Machine-learning estimates, not calculations

I4/mmm TiAl3(001) on I4/mmm Pt2Si(112) by ML-r²SCAN+rVV10 => work of separation 3.57 J/m²
Fe4N(110) (Pm-3m)/GaP(110) (F-43m) interface by ML-r²SCAN+rVV10 (remark: this method failed a lab check: work of separation) => work of separation 2.64 J/m²
YSe(100) (Fm-3m)/ZnIn2Se4(001) (I-4) interface by ML-r²SCAN+rVV10 (remark: this method failed a lab check: work of separation) => work of separation 1.52 J/m²
I4/mmm NbPd3(112) on Pnma NdGaO3(110) by ML-r²SCAN+rVV10 (remark: this method failed a lab check: work of separation) => work of separation 2.17 J/m²
Sr(111) coating on O-ended delafossite-type PdCoO2(0001) by ML-r²SCAN+rVV10 (remark: this method has passed no lab check, and failed one on pairs that react) => work of separation 4.67 J/m²
I4/mmm TiH2(112) on Cmcm Nb2B3(010) by ML-r²SCAN+rVV10 => work of separation 3.89 J/m²
ScAlN2(010) (Pmc21) [wurtzite (10-10)]/Ca3SnO(110) (Pm-3m) interface by ML-r²SCAN+rVV10 => work of separation 1.44 J/m²
Ti3O(0001) (P-31c)/Pt2Si3(0001) (P63/mmc) interface by ML-r²SCAN+rVV10 => work of separation 4.27 J/m²
ZrRh3(110) (Pm-3m)/Zr(0001) (P63/mmc) interface by ML-r²SCAN+rVV10 => work of separation 5.24 J/m²
SrMg2As2(0001) (P-3m1)/SnTe(100) (Fm-3m) interface by ML-r²SCAN+rVV10 => work of separation 0.57 J/m²
ZnS(110) (F-43m)/LiAlGe(110) (F-43m) interface by ML-r²SCAN+rVV10 => work of separation 0.68 J/m²
Pd(100) (Fm-3m)/MgPSe3(0001) (R-3) interface by ML-r²SCAN+rVV10 (remark: this method failed a lab check: work of separation) => work of separation 1.4 J/m²
Pnma PtSi(101) on I-42d CdSiAs2(110) by ML-r²SCAN+rVV10 (remark: this method failed a lab check: work of separation) => work of separation 1.68 J/m²
SnTe(100) (Fm-3m)/ThSiO4(110) (I41/amd) interface by ML-r²SCAN+rVV10 => work of separation 0.56 J/m²
YSi2(10-10) (P6/mmm)/AlP(110) (F-43m) interface by ML-r²SCAN+rVV10 (remark: this method failed a lab check: work of separation) => work of separation 0.82 J/m²
Mo(110) (Im-3m)/PtSi(100) (Pnma) interface by ML-r²SCAN+rVV10 => work of separation 4.12 J/m²
Ni2Si(100) (Pnma)/BeTe(100) (F-43m) interface by ML-r²SCAN+rVV10 (remark: this method failed a lab check: work of separation) => work of separation 1.97 J/m²
P63/mmc Ta2AlC(0001) on Pbcn Mo2C(010) by ML-r²SCAN+rVV10 => work of separation 5.39 J/m²
Ir(110) (Fm-3m)/TiAl(101) (P4/mmm) interface by ML-r²SCAN+rVV10 => work of separation 5.6 J/m²
Zn2PN3(100) (Cmc21)/4H SiC(11-20) interface by ML-r²SCAN+rVV10 => work of separation 3.69 J/m²
P63/mmc TaS2(0001) on R3c Ag3AsS3(11-20) by ML-r²SCAN+rVV10 (remark: this method failed a lab check: work of separation) => work of separation 0.42 J/m²
Al3Sc(111) on S-ended Ti2SC(0001) (211 MAX structure) by ML-r²SCAN+rVV10 (remark: this method has passed no lab check, and failed one on pairs that react) => work of separation 1.94 J/m²
Ce(001) coating on tugarinovite-type MoO2(−101) by ML-r²SCAN+rVV10 (remark: this method has passed no lab check, and failed one on pairs that react) => work of separation 3.57 J/m²
C2/m NbTe2(10-1) on I-42d AgInSe2(110) by ML-r²SCAN+rVV10 (remark: this method failed a lab check: work of separation) => work of separation 0.21 J/m²